Within ML-r2SCAN, monoclinic Co2Rh2IrPt2 (C2/m) is found to have an average sound velocity of 3.02 km s⁻¹.
Within ML-r2SCAN, monoclinic Mg2PtBi4 (C2/m) is found to have an average sound velocity of 1.36 km s⁻¹.
monoclinic La3PdZn (C2/m) was studied in ML-r2SCAN, where its average sound velocity equals 1.61 km s⁻¹.
rhombohedral PtTi3Te6 (R-3) was studied in ML-r2SCAN, where its average sound velocity equals 2.26 km s⁻¹.